| Compound | Theory | Remark | Conduction offset (film less substrate) [eV] |
|---|---|---|---|
| ZnS (10-10) [P6₃mc] [4H polytype]/BaCu₂O₂ (001) [I4₁/amd] heterointerface | ML-r²SCAN+rVV10 with HSE06 band edges | - | 0.00 |
| Pnnm Bi2O2S(021) on Cmc21 Bi2SiO5(100) | ML-r²SCAN+rVV10 with HSE06 band edges | - | -1.08 |
| Te (10-10) [P3₁21]/SrHBr (001) [P4/nmm] heterointerface | ML-r²SCAN+rVV10 with HSE06 band edges | - | -2.12 |
| PtP₂ (100) [Pa-3]/MgGeP₂ (001) [I-42d] heterointerface, lattice match 2 | ML-r²SCAN+rVV10 with HSE06 band edges | - | -0.14 |
| BaO₂ (001) [I4/mmm]/OsAl₂ (001) [I4/mmm] heterointerface | ML-r²SCAN+rVV10 with HSE06 band edges | - | 1.16 |
| La₂O₂Se (0001) [P-3m1]/BeO (0001)A [P6₃mc] heterointerface | ML-r²SCAN+rVV10 with HSE06 band edges | - | -3.48 |
| AlN (11-20) [P6₃mc]/BN (100) [F-43m] heterointerface | ML-r²SCAN+rVV10 with HSE06 band edges | - | -0.70 |
| Pm-3m KMgF3(100) on Ia-3 Sc2O3(100) | ML-r²SCAN+rVV10 with HSE06 band edges | - | 1.23 |
| ZnS (10-10) [P6₃mc] [4H polytype]/HgI₂ (001) [P4₂/nmc] heterointerface | ML-r²SCAN+rVV10 with HSE06 band edges | - | 1.79 |
| P63mc CdS(10-10) on P-4m2 CdZnTe2(112) [zincblende (110)] | ML-r²SCAN+rVV10 with HSE06 band edges | - | -0.48 |
| Fm-3m CaO(100) on P-3m1 BaMg2P2(0001) | ML-r²SCAN+rVV10 with HSE06 band edges | - | 1.30 |
| Li₂S (111) [Fm-3m]/BeTe (100) [F-43m] heterointerface | ML-r²SCAN+rVV10 with HSE06 band edges | - | -0.39 |
| NdOBr (001) [P4/nmm]/ZnSiAs₂ (100) [I-42d] heterointerface | ML-r²SCAN+rVV10 with HSE06 band edges | 4f levels left out | 1.36 |
| LaOF (101) [P4/nmm]/RbHoS₂ (0001) [R-3m] heterointerface | ML-r²SCAN+rVV10 with HSE06 band edges | 4f levels left out | -0.86 |
| Si₃N₄ (0001) [P6₃/m]/MgF₂ (100) [P4₂/mnm] heterointerface | ML-r²SCAN+rVV10 with HSE06 band edges | - | 1.34 |
| R3c BiFeO3(11-20) on Pna21 CdP2(100) | ML-r²SCAN+rVV10 with HSE06 band edges | - | -0.40 |
| Fm-3m NaH(100) on P63/mmc MoS2(0001) | ML-r²SCAN+rVV10 with HSE06 band edges | - | 3.69 |
| C2/m AlNbO4(20-1) on Pbca HfO2(001) | ML-r²SCAN+rVV10 with HSE06 band edges | - | -0.38 |
| YNiBi (100) [F-43m]/CdGeAs₂ (110) [I-42d] heterointerface | ML-r²SCAN+rVV10 with HSE06 band edges | - | 0.29 |
| BaTe (100) [Fm-3m]/SrS (100) [Fm-3m] heterointerface | ML-r²SCAN+rVV10 with HSE06 band edges | - | -0.43 |
| InSb (110) [F-43m]/Ag₂BaS₂ (0001) [P-3m1] heterointerface | ML-r²SCAN+rVV10 with HSE06 band edges | - | -0.83 |
| BiGaO₃ (100) [Pcca]/HfO₂ (111) [Fm-3m] heterointerface | ML-r²SCAN+rVV10 with HSE06 band edges | - | -2.07 |
| P42/mnm MgTa2O6(100) on Fm-3m SrO(100) | ML-r²SCAN+rVV10 with HSE06 band edges | - | -3.33 |
| P21/c La2Si2O7(011) on Fd-3m Si(100), fit 3 | ML-r²SCAN+rVV10 with HSE06 band edges | - | 2.70 |
| BaTiO₃ (110) [P4mm]/InBr (010) [Cmcm] heterointerface | ML-r²SCAN+rVV10 with HSE06 band edges | - | -0.76 |
| MnF₂ (100) [P4₂/mnm]/MnF₂ (110) [P4₂/mnm] heterointerface, lattice match 2 | ML-r²SCAN+rVV10 with HSE06 band edges | - | -0.14 |
| F-43m ScNiBi(110) on F-43m ErAuSn(100) | ML-r²SCAN+rVV10 with HSE06 band edges | 4f levels left out | 0.11 |
| Pr₂O₃ (0001) [P-3m1]/ZrO₂ (001) [P4₂/nmc] heterointerface | ML-r²SCAN+rVV10 with HSE06 band edges | 4f levels left out | 0.53 |
| Ge₂Sb₂Te₅ (0001) [P-3m1]/AgInS₂ (101) [I-42d] heterointerface | ML-r²SCAN+rVV10 with HSE06 band edges | - | -0.17 |
| HfZrO₄ (10-2) [P2₁] [ferroelectric hafnia (210)]/YScO₃ (100) [Pnma] heterointerface, lattice match 2 | ML-r²SCAN+rVV10 with HSE06 band edges | - | -0.62 |
| ZnSe₂ (100) [Pa-3]/Sr₃SiO₅ (101) [P4/ncc] heterointerface | ML-r²SCAN+rVV10 with HSE06 band edges | - | -2.26 |
| CsO (011) [Immm]/SrSe (100) [Fm-3m] heterointerface, lattice match 2 | ML-r²SCAN+rVV10 with HSE06 band edges | - | 2.27 |